Values estimated by a neural network for real and hypothetical materials

With ML-r²SCAN, we obtain for CuTiO3 (C2/c) (at 300 K) a thermal-conductivity-weighted median phonon lifetime of 7.1 ps.
Calculations on Mn2BrCl3 (C2/m) (at 300 K) with ML-r2SCAN+U+rVV10 yield a thermal-conductivity-weighted median phonon lifetime of 7.0 ps.